Estimates, from a fitted model

For each compound: ML-estimated formation enthalpy per atom [eV/atom]; ML-estimated thermal conductivity [W/(m K)]
YBr3O9: -0.67, 1.7
Ti2Co7: -0.25, 28
La2Mg3: -0.15, 12
MnCl3 (No. 148): -1.27, 1.6
KNd2NbO6: -3.27, 1.7
NbLaW2O8: -2.71, 2.2
NaMnO4: -1.36, 2.7
ZrMo2SO11: -2.19, 2.5